Estimates, from a fitted model

Columns: ML-estimated band gap [electron-volts]; ML-estimated shear modulus [gigapascals]; ML-estimated modulus of compression [GPa]; ML-estimated room-temperature thermal conductivity [W m⁻¹ K⁻¹]
Sr3Ag2(GeS4)2, 2.68, 23.4, 48, 0.67
Co0.04Mg0.96Cl2O6, 5.97, 14.3, 21, 2.47
Rb0.08Cs0.92Nd2Ag3Te5, 1.25, 17.0, 33, 0.492
Mg0.1Ba0.9DyCuTe3, 1.31, 20.8, 39, 0.90
CsSrPSe4, 2.79, 9.4, 18, 0.75
ZnAl2O3.89N0.11, 6.08, 107, 200, 9.1
GaScS3, 2.57, 24.3, 45, 3.30
Cs0.03K0.97NdS2O8, 7.18, 26.7, 54, 1.92
Ba2EuTaO6, 3.83, 68, 130, 3.05
AgZn2GaS4, 2.81, 27.8, 73, 2.34
CsCaErBr6, 5.35, 6.8, 13, 0.66
Ag2ZrF2(TeO3)2, 3.07, 23.2, 48, 0.63
Ti0.03Cr0.97Cl3, 2.01, 15.0, 20, 2.07
K0.7Rb0.3I, 5.74, 5.6, 12, 1.48
Ca10Si16(Co2O17)3, 3.77, 56, 110, 3.34
NdCr0.25Rh0.75O3, 1.41, 72, 170, 2.55